compound	method	work per unit area to rigidly separate the interface [J/m²]
1L-GaS/platinum(111)	ML-r²SCAN+rVV10	0.8